Rough figures, taken from calculations and perturbed at random

Si, Brᵢ diffusion, singly positive by approximate r²SCAN (remark: The program warned of excitonic_instability at the lowest form or on the highest hop, so an electronic state may not be the lowest; At the highest saddle the closed shell isn't the lowest electronic state; If the spin changes on the way, to 2 unpaired electrons, the barrier in r2SCAN in the smaller cell could be as low as 1.60 eV) → Em (3D) 1.19 eV